# Approximate values from a learned model for materials that may not exist

We ran ML-r²SCAN on LiSr₆W [Fm-3m, #225] and found that its unscreened plasma frequency ωp from the r²SCAN functional is 2.2 eV.
When L10 MnPt(001) deposited on orthorhombic Ag₂O₃(010) is calculated with ML-r2SCAN+rVV10 with HSE06 band edges (remark: this method failed a lab check), the n-type Schottky barrier height is 0.3 eV.
When the C_{As} defect in ZnSnAs₂ [I-42d, #122] is calculated with ML-r2SCAN with HSE06 band edges (remark: further charges may be stable), the (-/0) level relative to the valence band maximum is 0.0 eV.
When Cs₆CaV₂O₈Te [P-3m1, #164] is calculated with ML-r²SCAN (remark: without LO-TO splitting), the highest optical phonon frequency at Γ is 901 cm-1.
We ran ML-r2SCAN+U on Bi₇UO₆ [R3, #146] (remark: without LO-TO splitting) and found that its highest optical phonon frequency at Γ is 534 cm-1.
When the V_{La}⁰ defect in La₂ZnO₄ [I4₁/acd, #142] (La-rich limit) is calculated with ML-r²SCAN, the formation energy is 11.5 eV.
We ran an ML model of the study of a defect (r2SCAN, against HSE06's band edges) on the Nᵢ defect in SrMg₂O₃ [Immm, #71] (remark: further charges may be stable) and found that its ΔHf of the defect at EF = E_VBM + Eg/2 in its most favorable growth limit is 4.8 eV.
When the (100) surface of InAsS3 [Pnma] is calculated with ML-r2SCAN+rVV10, the valence band maximum below the vacuum level is 6.0 eV.
We ran ML-r2SCAN+U+rVV10 on NiAl2S4 [R-3m] and found that its B0 is 45 GPa.
We ran ML-r2SCAN+rVV10 with HSE06 band edges on trigonal GeO₂(10-10) grown on hexagonal MoTe₂(0001) and found that its valence band offset Ev(GeO₂) − Ev(MoTe₂) is -3.7 eV.
We ran ML-HSE06, on the structure from r2SCAN+rVV10 on Hf(N₃)₂ [P2₁/m, #11] and found that its electronic contribution to the relative permittivity at the HSE06 level is 4.2.
We ran ML-r²SCAN on an isolated S impurity in Ag [P6₃/mmc, #194] and found that its solution enthalpy referenced to the pure solute element is 0.4 eV.
We ran ML-r2SCAN+rVV10 on amorphous titanium tantalum barium niobium oxide (Ta/(Ti+Ta+Ba+Nb) = 0.17, Ba/(Ti+Ta+Ba+Nb) = 0.07, Nb/(Ti+Ta+Ba+Nb) = 0.04) (remark: a learned potential made the glass) and found that its formation energy is -3.3 eV atom⁻¹.
When WMoSi₂P₆ [P321, #150] is calculated with ML-r²SCAN, the conduction-band effective mass is 0.6 m0.
We ran ML-r²SCAN on La₈IrPt₅ [I-4, #82] and found that its plasma energy ħω_p is 2.0 eV.
When the HfN(110)/Zn(0001) interface is calculated with ML-r2SCAN+rVV10 (remark: this method failed a lab check), the interface separation energy is 2.5 J m⁻².